Estimates for ideal, clean interfaces

| Compound | Method | Remark | W$_{sep}$ [J/m²] |
|---|---|---|---|
| YAg(110)/TiGa$_3$(001) junction | estimated r2SCAN+rVV10 | - | 2.51 |
| P6/mmm NbB2(11-20) on R-3m RbPrSe2(10-11) | estimated r2SCAN+rVV10 | this method failed a lab check: work of separation | 0.8 |
| TaRu(110)/Sr$_2$Sn(101) junction | estimated r2SCAN+rVV10 | this method failed a lab check: work of separation | 2.27 |
| TmNiSb(110)/Zn$_3$P$_2$(100) junction | estimated r2SCAN+rVV10 | - | 1.71 |
| P63/mmc MoS2(0001) on R-3m KPrS2(0001) | estimated r2SCAN+rVV10 | - | 0.26 |
| tetragonal BaTiO$_3$(100)/KTbS$_2$(0001) junction | estimated r2SCAN+rVV10 | - | 0.49 |
| HgF$_2$(110)/Si$_3$Ge(112) [diamond structure (110)] junction | estimated r2SCAN+rVV10 | - | 3.36 |
| Cr(100)/tetragonal GeO$_2$(100) junction | estimated r2SCAN+rVV10 | this method failed a lab check: work of separation | 4.04 |